README: all listed values are machine-learned estimates of what the stated method would give and should not be cited as calculations or measurements. Some random noise has been added.

If surrogate HSE06 is used for the first-neighbour pair formed by a single C atom replacing Ge and one Y atom in place of a host Si atom in SiGe, ordered as zinc blende (the real alloy is random), the resulting pair binding energy (energy of the isolated neutral defects minus that of the neutral pair) is 1.54 eV.
The interface segregation energy (referenced to the dopant inside the semiconductor, negative if the best interface site attracts it) that surrogate r2SCAN assigns to substitutional B on the Si site at the interface that Si(001) forms with TaGe2 (CrSi2 type) (remark: an idealized interface) is about -0.66 eV.
Surrogate HSE06 puts the neutral-pair binding energy for a pair of adjacent defects in ZrO2 (P21/c) comprising substitutional S on the O site and substitutional Be on the Zr site at 2.0 eV.
Here the best-site segregation energy for substitutional Sn at the boundary between Ge(001) and a film of Hf2Ni (remark: an idealized interface) is given by surrogate r2SCAN as -0.17 eV.
The surrogate HSE06 prediction for the binding energy (energy released when two neutral defects form a neutral pair) of a single Cr atom replacing La and a vacancy on the O sublattice side by side in hexagonal La2O3 is about 0.20 eV.
The surrogate HSE06 number for the defect binding energy (pair and separate parts all uncharged, positive means bound) of one Se atom in place of a host Si atom next to substitutional Fe in Si (Fd-3m) is 2.5 eV.
Evaluating the neutral binding energy (referenced to the two isolated neutral defects, positive if pairing is favoured) for InP (F-43m) with substitutional Be on the In site sitting right next to Be on the In sublattice with surrogate HSE06 gives about -0.1 eV.
For the Hf_i defect adjacent to the Cu_i defect in SiGe, surrogate HSE06 gives the defect-pair binding energy (all species neutral, positive for attraction) as 0.8 eV.
If you need the pair binding energy (energy of the isolated neutral defects minus that of the neutral pair) for the nearest-neighbour pair of substitutional Be on the Te site and substitutional Na on the Te site in monolayer MoTe2, surrogate HSE06 gives 0.4 eV.
If surrogate r2SCAN is used for the Sb_Si substitutional defect at the PdGa/Si(110) interface (remark: an idealized interface), the resulting interface segregation energy is -0.9 eV.
Within the surrogate HSE06 approximation, the pair dissociation energy (energy needed to split the neutral pair into isolated neutral defects) for the first-neighbour pair formed by Cr at a site normally held by Ge and B substituting for Si in SiGe takes the value 0.22 eV.
Here the binding energy (separated minus paired, all defects neutral) for a single Li interstitial adjacent to one Zn atom in an interstitial position in bulk 2H-MoS2 is given by surrogate HSE06 as about 0.81 eV.
The pair binding energy for the nearest-neighbour pair of substitutional La on the Ge site and Zn at an interstitial site in germanium (remark: all defects neutral), according to surrogate HSE06, is 2.4 eV.
What does surrogate HSE06 give for the interstitial trapping energy (energy before capture minus energy after, neutral charge states throughout) of a vacancy decorated with two Ge on adjacent substitutional sites in silicon after capturing the Mn interstitial? about 3.6 eV.
The table lists the surrogate r2SCAN work of separation for the Ru(0001)/B-ended ScB2(11-21) (aluminium diboride structure) interface with Mn at an areal density of 5.6 nm^-2 (remark: not checked against measurements) as 4.25 J/m².
Applied to an overlayer of Ba(110) on Sc2O3(110) (bixbyite structure) with 9.5 atoms/nm² of B at the buried interface (remark: not checked against measurements), surrogate r2SCAN gives the work of separation as 0.85 J/m².
